Machine-learning estimates, not calculations

Q: What does estimated HSE06 give for the La-O pair (La_Zr–O_i) in m-ZrO2?
A: The complex binding energy (La_Zr^× + O_i^•• ⇌ (La_Zr-O_i)^••, positive if bound) is 0.95 eV.

Task: estimate the ML-predicted HSE06 result for the Ge-Sn pair (GeLa–SnLa) in rhombohedral perovskite LaAlO3.
Answer: complex binding energy (Ge_La′ + Sn_La^• ⇌ (Ge_La-Sn_La)^×, positive if bound) 0.45 eV

Q: What does ML-predicted HSE06 give for the Mo-N pair (MoZr–NO) in ZrSiO4 in I41/amd, no. 141?
A: The complex binding energy (Mo_Zr^•• + N_O^× ⇌ (Mo_Zr-N_O)^••, positive if bound) is 0.34 eV.

Q: What does ML-predicted HSE06 give for the Sn-N pair (Sn_C–N_i) in diamond (C)?
A: The complex binding energy (Sn_C^× + N_i^× ⇌ (Sn_C-N_i)^×, positive if bound) is 0.49 eV.

Task: estimate the surrogate HSE06 result for the In-Si pair (InSi–SiN) in β-Si3N4.
Answer: complex binding energy (Fermi energy at the conduction band edge, positive if bound) -0.49 eV

Task: estimate the ML-HSE06 result for the La-Co pair (La_Hf–Co_i) in o-HfO2 in Pca21, no. 29.
Answer: complex binding energy (La_Hf′ + Co_i′′ ⇌ (La_Hf-Co_i)′′′, positive if bound) 0.31 eV

Task: estimate the ML-HSE06 result for the Al-W pair (AlGa–WGa) in wurtzite GaN in P63mc, no. 186.
Answer: complex binding energy (Al_Ga^× + W_Ga^• ⇌ (Al_Ga-W_Ga)^•, positive if bound) -0.03 eV

Q: What does ML-HSE06 give for the Ca-Ti pair (CaGa–TiGa) in InGaZnO4 in P2/m, no. 10 (ordered alloy structure)?
A: The complex binding energy (Fermi energy at the valence band edge, positive if bound) is 0.06 eV.

Q: What does ML-predicted HSE06 give for the Na-Se pair (NaAl–SeO) in corundum (Al2O3)?
A: The complex binding energy (Fermi energy at the valence band edge, positive if bound) is 3.77 eV.

Task: estimate the estimated HSE06 result for In on B's site next to Sr on B's site in cubic BAs in F-43m.
Answer: complex binding energy (In_B^× + Sr_B^× ⇌ (In_B-Sr_B)^×, positive if bound) 0.18 eV

Q: What does ML-estimated HSE06 give for the Cu-Fe pair (Cu_i–Fe_i) in HfSiO4 in I41/amd, no. 141?
A: The complex binding energy (neutral pair from neutral constituents, positive if bound) is 1 eV.

Q: What does surrogate HSE06 give for the Be-F pair (BeZn–FO) in wurtzite ZnO?
A: The complex binding energy (Fermi energy at the valence band edge, positive if bound) is 0.08 eV.